Surrogate-model predictions

According to ML-predicted HSE06, Be at an Al site paired with a H interstitial in α-Al2O3 (space group R-3c) has a complex binding energy, Be_Al(+1) + H_i(+1) → Be_Al–H_i(+2) of 0.38 eV.

According to surrogate HSE06, the Ga_In-Si_O complex in bixbyite In2O3 has a binding energy (positive if they attract) (Ga_In(0) + Si_O(-1) → Ga_In–Si_O(-1)) of 0.73 eV.

According to ML-estimated HSE06, the nearest-neighbour pair of F at a site normally held by Si and a single C interstitial in 4H-SiC (space group P63mc) has a binding energy of the pair in charge state 0 of 4.8 eV.

According to ML-HSE06, the Ba_Zr-Li_Zr complex in HfZrO4 (space group Pc) (an ordered alloy) has a defect-pair binding energy for Ba_Zr(0) + Li_Zr(-1) → Ba_Zr–Li_Zr(-1) of 2 eV.